Estimates, from a fitted model

Columns: ML-estimated thermal conductivity [W/(m K)]; ML-estimated hardness H [GPa]; ML-estimated average atomic volume [Å³]; ML-estimated energy of formation [eV/atom]
KTb(WO4)2 2.8, 4.4, 13.3, -2.7
Se3Ni3Sb4 17, 4.7, 19.7, -0.33
TeCuFeI2 1.7, 1.4, 29, -0.29
CaBaSi 1.3, 1.9, 33, -0.50
Bi2Mg2Hf 2.3, 1.8, 26, -0.37
Cd0.81Be0.19Te 1.7, 1.1, 31, -0.47
CoGe0.2Si0.8 4.6, 10, 11.4, -0.43
CdSiP0.04As1.96 3.7, 6.1, 23, -0.19
TmP 10, 6.8, 22, -1.7
GaPdIn 50, 4.0, 18.4, -0.50
Zn3Cr2Sn3As8 2.7, 3.7, 22, -0.19
Na6Se2BrO8F 1.3, 1.5, 15.4, -1.7
triclinic CoH2WSO7 (P-1, no. 2) 2.0, 3.8, 11.1, -1.5
MgCaGeO4 3.7, 6.7, 13.0, -2.8
AgBaNdS3 1.0, 2.3, 25, -1.9
GaAs4Se8 0.9, 1.3, 26, -0.25
Sc4Ge3O12 6.7, 10, 12.1, -3.0
MgSbS 2.4, 2.6, 24, -0.9
Zn0.96Mg0.04Te 7.2, 1.3, 28, -0.62
Dy4O17Si3Ta2 2.6, 9, 12.1, -3.5
HoAl3Se6 1.0, 2.9, 25, -1.3
CsBS3 (P21/c) 1.1, 1.4, 26, -0.9
monoclinic Co3V4K4H18O24 (P2_1/c, no. 14) 1.4, 2.3, 10.7, -1.6
NiYP 15, 6.4, 16.9, -1.3